A fitted model's guesses for materials that may not exist:

ML-r²SCAN run on Sc3CaB3S (P3m1) finished: estimated bandgap energy = 0.00 eV
ML-r²SCAN run on HgCa2Cs3F9 (P-3m1) finished: estimated bandgap energy = 4.50 eV